Learned estimates of DFT results for real and hypothetical materials (not first-principles results)

ML-r2SCAN meta-GGA run on melt-quenched amorphous Fe63B12Al25 (remark: a learned potential made the glass) finished: mass density = 6.13 g/cc
ML-r²SCAN+rVV10 with HSE06 band edges run on C2/c Y2MoO6(110) on R-3c Al2O3(01-12) finished: VBO (film relative to the substrate) = 0.46 eV